Estimates for ideal, clean interfaces

F-43m BeS(100) on Fm-3m NaF(100) | estimated r²SCAN+rVV10 | work of separation: 0.73 J/m²
hexagonal TaB2 (10-11) deposited on hexagonal PtSb (10-11) | estimated r²SCAN+rVV10 | work of separation: 2.42 J/m²
orthorhombic YGe3 (010) deposited on trigonal Co2AlSi2 (0001) | estimated r²SCAN+rVV10 | work of separation: 2.49 J/m²
Pm-3m ScPd3(100) on P-3m1 Nd2O2Se(01-11) | estimated r²SCAN+rVV10 (remark: this method failed a lab check: work of separation) | work of separation: 1.53 J/m²
orthorhombic Ag3Sn (001) deposited on zircon-type HfSiO4 (110) | estimated r²SCAN+rVV10 (remark: this method failed a lab check: work of separation) | work of separation: 0.45 J/m²
tetragonal Mo3B2 (100) deposited on tetragonal Cu2HgSiTe4 (001) | estimated r²SCAN+rVV10 (remark: this method failed a lab check: work of separation) | work of separation: 2.61 J/m²
I-42m Cu2ZnGeS4(001) on Pnma Ba3GeO(010) | estimated r²SCAN+rVV10 | work of separation: 1.07 J/m²
hexagonal Ti2GaC (0001) deposited on NaCl-type ThGe (100) | estimated r²SCAN+rVV10 | work of separation: 3 J/m²
cubic Mo3Ge (100) deposited on rhombohedral AlF3 (01-12) | estimated r²SCAN+rVV10 (remark: this method failed a lab check: work of separation) | work of separation: 0.87 J/m²
C49 ZrSi2 (021) deposited on orthorhombic TiSi (110) | estimated r²SCAN+rVV10 | work of separation: 2.26 J/m²
Al(111) on Co-ended CoSi(111) (FeSi structure) | estimated r²SCAN+rVV10 (remark: this method has passed no lab check, and failed one on pairs that react) | work of separation: 2.69 J/m²
P63/mmc Nb2GaC(0001) on Pnnm InS(101) | estimated r²SCAN+rVV10 (remark: this method failed a lab check: work of separation) | work of separation: 3.33 J/m²
orthorhombic Sr2SnS4 (010) deposited on rhombohedral BaTiF6 (01-12) | estimated r²SCAN+rVV10 | work of separation: 0.55 J/m²
orthorhombic Ir3Si4 (100) deposited on fcc Ag (110) | estimated r²SCAN+rVV10 | work of separation: 2.05 J/m²
Ir (001) in contact with fluorite-structured PbF2 (110) | estimated r²SCAN+rVV10 (remark: this method failed a lab check: a work of adhesion's change between two substrates) | work of separation: 0.83 J/m²
orthorhombic BaPd (010) deposited on orthorhombic GeSe (100) | estimated r²SCAN+rVV10 (remark: this method failed a lab check: work of separation) | work of separation: 0.98 J/m²
P-3m1 BaMg2Sb2(0001) on Fm-3m SrF2(111) | estimated r²SCAN+rVV10 | work of separation: 0.59 J/m²
tetragonal Mo5Ge3 (100) deposited on rock-salt CdO (100) | estimated r²SCAN+rVV10 (remark: this method failed a lab check: work of separation) | work of separation: 2.05 J/m²
Nb (110) in contact with shcherbinaite-structured V2O5 (001) | estimated r²SCAN+rVV10 (remark: this method failed a lab check: a work of adhesion's change between two substrates) | work of separation: 3.31 J/m²
rhombohedral BiAlO3 (11-20) deposited on cubic K2Se (110) | estimated r²SCAN+rVV10 | work of separation: 1 J/m²
monoclinic TiO (001) deposited on tetragonal InGaSb2 (100) [zincblende (110)] | estimated r²SCAN+rVV10 (remark: this method failed a lab check: work of separation) | work of separation: 1.34 J/m²
orthorhombic Pd3Te2 (010) deposited on monoclinic Sr2Ru3O10 (10-1) | estimated r²SCAN+rVV10 | work of separation: 1.16 J/m²
cubic Mo3Ga (100) deposited on cubic ZrC (100) | estimated r²SCAN+rVV10 | work of separation: 3.79 J/m²
1T-PtTe2 (0001) deposited on cubic Co2MnSi (111) | estimated r²SCAN+rVV10 | work of separation: 2.59 J/m²